# Approximate values from a learned model for known or invented materials

[ML-r²SCAN+U+rVV10 shifted to the HSE06 gap] Rb2MnTeO6 in P-31c: refractive index n in the crystallographic c direction at λ = 589 nm = 1.90
[ML-r²SCAN+rVV10 shifted to the HSE06 gap] Na2ZnNH in P2_1/m: refractive index n in the crystallographic c direction at λ = 589 nm = 2.18
[ML-r²SCAN+rVV10 shifted to the HSE06 gap] Y2CuAuSe4 in P-6m2: refractive index n in the crystallographic c direction at λ = 589 nm = 2.94
[ML-r²SCAN shifted to the HSE06 gap] NaMg4As3 in P4/mmm: refractive index n in the crystallographic c direction at λ = 589 nm = 3.17
[ML-r²SCAN shifted to the HSE06 gap] Sr3Mo2O9 in R-3c: refractive index n in the crystallographic c direction at λ = 589 nm = 2.16
[ML-r²SCAN shifted to the HSE06 gap] ZrWO5 in C2/c: refractive index n in the crystallographic c direction at λ = 589 nm = 2.05
[ML-r²SCAN shifted to the HSE06 gap] Rb3La(PO4)2 in P-3m1: refractive index n in the crystallographic c direction at λ = 589 nm = 1.65
[ML-r²SCAN shifted to the HSE06 gap] BiScV2O8 in P-3m1: refractive index n in the crystallographic c direction at λ = 589 nm = 2.22
[ML-r²SCAN shifted to the HSE06 gap] Cs3Ru2Te4 in Cmcm: refractive index n in the crystallographic c direction at λ = 589 nm = 2.74
[ML-r²SCAN shifted to the HSE06 gap] CrGaON in Pmc21: refractive index n in the crystallographic c direction at λ = 589 nm = 3.09
[ML-r²SCAN shifted to the HSE06 gap] KBi(SO4)2 in R32: refractive index n in the crystallographic c direction at λ = 589 nm = 1.73
[ML-r²SCAN shifted to the HSE06 gap] K2SnGe3O9 in P6_3/m: refractive index n in the crystallographic c direction at λ = 589 nm = 1.69
[ML-r²SCAN shifted to the HSE06 gap+SOC] K2HAt in Fmmm: refractive index n in the crystallographic c direction at λ = 589 nm = 1.83
[ML-r²SCAN shifted to the HSE06 gap] AcInSeO6 in P-31c: refractive index n in the crystallographic c direction at λ = 589 nm = 1.90
[ML-r²SCAN+rVV10 shifted to the HSE06 gap] Ge(SeH)Cl in Pmn2_1: refractive index n in the crystallographic c direction at λ = 589 nm = 2.21
[ML-r²SCAN shifted to the HSE06 gap] SrTiF6 in I4/m: refractive index n in the crystallographic c direction at λ = 589 nm = 1.51
[ML-r²SCAN shifted to the HSE06 gap] CaTiGeO5 in C2/c: refractive index n in the crystallographic c direction at λ = 589 nm = 2.12
[ML-r²SCAN shifted to the HSE06 gap] Ba3SnP2O9 in P-3m1: refractive index n in the crystallographic c direction at λ = 589 nm = 2.01
[ML-r²SCAN shifted to the HSE06 gap] ordered Ba1.5Ca1.5LaYSb4 in P2_1: refractive index n in the crystallographic c direction at λ = 589 nm = 3.94
[ML-r²SCAN shifted to the HSE06 gap] KTlF4 in Pbcm: refractive index n in the crystallographic c direction at λ = 589 nm = 1.56
[ML-r²SCAN+rVV10 shifted to the HSE06 gap] NaLiSbCl6 in P-31c: refractive index n in the crystallographic c direction at λ = 589 nm = 1.95
[ML-r²SCAN shifted to the HSE06 gap] K3NpO2F5 in I4_1/a: refractive index n in the crystallographic c direction at λ = 589 nm = 1.57
[ML-r²SCAN shifted to the HSE06 gap] Ba3Ta6Zr4O26 in P-62m: refractive index n in the crystallographic c direction at λ = 589 nm = 2.14
[ML-r²SCAN shifted to the HSE06 gap+SOC] BaBiO2Br in Cmcm: refractive index n in the crystallographic c direction at λ = 589 nm = 2.15